formula; symmetry; system; method; remark; result
interface of Al₀.₅₆₂₅Ga₀.₄₃₇₅As₀.₆₈₇₅P₀.₃₁₂₅ with AlₓGa₁₋ₓP (x = 0.625), (110) orientation, at the in-plane lattice constant of GaAs; -; -; ML-HSE06 + spin-orbit coupling; this method failed a lab check; Ev(Al₀.₅₆₂₅Ga₀.₄₃₇₅As₀.₆₈₇₅P₀.₃₁₂₅) - Ev(Al₀.₆₂₅Ga₀.₃₇₅P) 0.28 eV
Zr(0001) bonded to ZrSiO₄(101); -; -; ML-r2SCAN+rVV10 with HSE06 band edges; -; ΦBn 1.87 eV
Mg3Sn; Pnma; (100) surface; ML-r²SCAN; -; work function φ 3.61 eV
CuAu(101) bonded to Ti-ended Ti₂GaC(0001); -; -; ML-r2SCAN+rVV10; this method failed a lab check; interfacial cleavage energy 4.18 J m⁻²
I222 Ag₂BaSnS₄(010) deposited on P6₃/mmc BN(0001); -; -; ML-r2SCAN+rVV10 with HSE06 band edges; -; Ev(Ag₂BaSnS₄) - Ev(BN) 1.25 eV
SrH₂P₂O₇; No. 15; Sr-site Sc; ML-DD-RSH-CAM; further charges may be stable; ε(0/+) − Ev 7.89 eV
KLaO2; R-3m; La and K on each other's sites, charge: 0; ML-r²SCAN; -; energy cost of swapping two nearby atoms 1.60 eV
Li₅TlO₄; No. 137; -; ML-evGW0; -; estimated band gap 4.17 eV
CaY₂GaO; No. 12; -; ML-r²SCAN; -; estimated band gap 0.00 eV
hafnium niobium oxide glass (Nb/(Hf+Nb) = 0.42); -; -; ML-r²SCAN; a learned potential made the glass; static dielectric constant ε0 20.2
Zr₄BS₃; No. 65; -; ML-r²SCAN; -; estimated band gap 0.00 eV
V₄PS₈; No. 160; -; ML-r²SCAN; -; formation energy -0.93 eV per atom
Sr₃SnIr₂O₉; No. 2; Sr and Sn on each other's sites, charge: 0; ML-r²SCAN; -; energy cost of swapping two nearby atoms 2.75 eV
CaZn2GeC3O11; P4/mnc; -; ML-r²SCAN; -; B0 120 GPa
Mg₄RhAg₂(0001) slab; No. 166; -; ML-r²SCAN; -; ΔE_H* (r2SCAN) -0.20 eV
SiAlZrBON glass (20.8 at.% Si, 11.5 at.% Al, 3.3 at.% Zr, 1.5 at.% B, 52.8 at.% O and 10.1 at.% N); -; -; ML-r²SCAN; a learned potential made the glass; static dielectric constant ε0 6.77
Mg(0001) on MoSi2(101) (molybdenum disilicide structure); -; -; ML-r2SCAN+rVV10; this method failed a lab check; interfacial cleavage energy 2.15 J m⁻²
H₁₅C₅N₅O₄; No. 31; -; ML-GW (G0W0@r2SCAN); -; estimated band gap 7.54 eV
Mg3CuO4; P-43m; O vacancy; ML-HSE06; further charges may be stable; acceptor ionization energy (-/0) 3.15 eV
YNiGa3; Cmmm; Ga and Ni on each other's sites, charge: 0; ML-r²SCAN; -; energy cost of swapping two nearby atoms 0.81 eV
Na₂Li₄Ce₂BeSb₆; No. 7; -; ML-r²SCAN; -; formation energy -0.76 eV per atom
I4/mmm Rb₂HgO₂(001)/Amm2 BaTiO₃(100) junction; -; -; ML-r2SCAN+rVV10; this method failed a lab check; work of separation (WoS) 1.40 J m⁻²
TiFePd₆(112) slab; No. 123; -; ML-r²SCAN; -; ΔE_H* (r2SCAN) -0.68 eV
interface of In₀.₅Al₀.₁₂₅Ga₀.₃₇₅As₀.₁₂₅Sb₀.₈₇₅ with In₀.₈₇₅Al₀.₁₂₅As₀.₁₂₅Sb₀.₈₇₅, (001) orientation, at the in-plane lattice constant of In₀.₅Al₀.₁₂₅Ga₀.₃₇₅As₀.₁₂₅Sb₀.₈₇₅; -; -; ML-HSE06 + spin-orbit coupling; this method failed a lab check; Ev(In₀.₅Al₀.₁₂₅Ga₀.₃₇₅As₀.₁₂₅Sb₀.₈₇₅) - Ev(In₀.₈₇₅Al₀.₁₂₅As₀.₁₂₅Sb₀.₈₇₅) -0.10 eV